Rough figures, taken from calculations and perturbed at random

| compound | space group | case | functional | remark | result |
|---|---|---|---|---|---|
| o-hafnium oxide | Pca2$_1$ | Sr at the Hf position paired with Y at the Hf position | approximate DFT-HSE06 | - | (0/-) CTL above the VBM 0.88 eV |
| 4H-silicon carbide | - | Cl at the C position paired with vanadium at the Si position | approximate DFT-HSE06 | Cl_C–vanadium_Si(+4) may not be converged; at or just beyond a band edge in HSE06 | (4+/3+) CTL below the CBM 3.29 eV |
| sapphire (alumina) | - | Hf at the Al position paired with a vacancy on the O sublattice | approximate DFT-HSE06 | - | (2+/+) CTL above the VBM 3.24 eV |
| wurtzite gallium nitride | P6$_3$mc | Cd at the Ga position paired with Be at an interstitial site | approximate DFT-HSE06 | - | binding energy E$_b$ for neutral pair from neutral constituents (positive if bound) 4.41 eV |